ML estimates for possibly hypothetical materials (not simulated directly).

ML-DFT (r2SCAN) predicts that the (101) facet of tetragonal InBi intermetallic (No. 136) has a surface energy per unit area of 0.26 J/m^2. ML-r2SCAN+rVV10 gives the (20-1) monoclinic manganese iron sulfide Mn14Fe28S15 surface (No. 8) a surface energy per unit area of 1.04 J/m^2. ML-DFT (r2SCAN) gives the (20-1) monoclinic B3Ge4 surface (No. 12) a surface energy per unit area of 1.24 J/m^2. ML-r2SCAN+rVV10 predicts that the (100) surface of InGa3As4 (P-43m) has a surface energy per unit area of 0.97 J/m^2. ML-r2SCAN+rVV10 predicts that the (001) surface of Sr2Mg7Sn2Te11 (P21/c) has a surface energy per unit area of 0.38 J/m^2. ML-r2SCAN+rVV10 predicts that the (121) orthorhombic K6Po3H2Se surface (No. 73) has a surface energy per unit area of 0.29 J/m^2. ML-DFT (r2SCAN) predicts that the (20-1) surface of La3CoAl (C2/m) has a surface energy per unit area of 0.75 J/m^2. ML-DFT (r2SCAN) predicts that the (001) surface of Ba2Ta5PCN3 (Pm) has a surface energy per unit area of 0.54 J/m^2.